Estimates, from a fitted model

ML-estimated bandgap [electronvolts]
Sb₂O₀.₁₅Se₂.₈₅ | 1.1
GaScTe₃ | 0.68
In0.37Ga0.63As | 0.9
In₃SiAgSe₇ | 1.7
Hg₂Ca₂O₇ | 2.8
Zn₂RbBI₂O₃ | 5.3
CuTm₃Na₂Se₆ | 1.9
Hg₂O₂S₃I₄ | 2.4
Cs₀.₂₆K₀.₇₄SnF₃ | 4.2
CaCu₃Ge₃.₉Si₀.₁O₁₂ | 2.5
SiNdCuS₃ | 2.3
ZnYbKS₃ | 2.5
KGe₁.₉Si₀.₁Se₄ | 2.0
Sm₁.₉₄Pr₀.₀₆S₃ | 2.5
Cu2ZnGe0.84Si0.16Se4 | 1.4
V₂RbAsSe₁₀ | 1.1